A fitted model's guesses for real and hypothetical materials (not calculations).

According to ML-r2SCAN, monoclinic LiTmMo₂O₈ [P2/c, monoclinic] has a ΔHf of -2.62 eV/atom. At the ML-r2SCAN level, orthorhombic Sc₃TaMoRu₄Rh₃ [Pmm2, orthorhombic] shows a ΔHf of -0.59 eV/atom. At the ML-optB86b-vdW level, trigonal V₁₀Si₄B₆Mo₁₅As₅ [P3̄m1, trigonal] shows a ΔHf of -0.51 eV/atom. At the ML-r2SCAN+rVV10 level, SrY6(SO4)4(OH)12 [R-3m] shows a ΔHf of -2.31 eV/atom. At the ML-r2SCAN level, Sr2CrMoS6 [C2/m] shows a ΔHf of -1.41 eV/atom. According to ML-r2SCAN, orthorhombic Sc₆IrGa₅ [Cmmm, orthorhombic] has a ΔHf of -0.73 eV/atom. At the ML-HSE06 level, Yb3Al5O12 [Ia-3d] shows a ΔHf of -3.31 eV/atom. According to ML-r2SCAN, orthorhombic IrGa₄Al [Cmmm, orthorhombic] has a ΔHf of -0.30 eV/atom. According to ML-r2SCAN+rVV10, Zr8H12CuN18O6 [P-1] has a ΔHf of -1.22 eV/atom. At the ML-r2SCAN+rVV10 level, Ra5Ti4Ge(AlO3)10 [R-3c] shows a ΔHf of -3.28 eV/atom. According to ML-r2SCAN, tetragonal Sr₂SiO₄ [P4/nmm, tetragonal] has a ΔHf of -3.17 eV/atom. At the ML-r2SCAN level, Cu2HfAl [P63/mmc] shows a ΔHf of -0.37 eV/atom. At the ML-r2SCAN level, orthorhombic Cu₆GaSn [Pmm2, orthorhombic] shows a ΔHf of -0.02 eV/atom. According to ML-PBEsol, triclinic Ti₄FeRe₆Ir₅ [P1, triclinic] has a ΔHf of -0.43 eV/atom. At the ML-r2SCAN level, rhombohedral Mg₅In₁₅Ga₄Pd₃Ru₁₂Pt [R3̄m, rhombohedral] shows a ΔHf of -0.29 eV/atom. At the ML-r2SCAN level, Ba2Pd4PtSn3 [P-4m2] shows a ΔHf of -0.68 eV/atom.